A fitted model's guesses for materials that may not exist (not first-principles results)

## orthorhombic Ca2Ni2Al in Cmmm
ML-DFT-r2SCAN results
visible transmittance T_vis at a film thickness of 10 nm: 34.9 %

## monoclinic Si(WO3)2 in P21/c
ML-r²SCAN shifted to the HSE06 gap results
Δn at 589 nm: 0.73